Estimates for ideal, clean interfaces

I4/mmm NbPd3(101) on C2/m Y2Si2O7(010) by ML-r²SCAN+rVV10 (remark: this method failed a lab check: work of separation) => work of separation 2.2 J/m²
fcc Co(111) on NbRh3(110) by ML-r²SCAN+rVV10 => work of separation 4.1 J/m²
TbMg(100) on CoPt(101) by ML-r²SCAN+rVV10 => work of separation 3.7 J/m²
Ti2AlN(0001) on NdAlO3(11-20) by ML-r²SCAN+rVV10 (remark: this method failed a lab check: work of separation) => work of separation 2.6 J/m²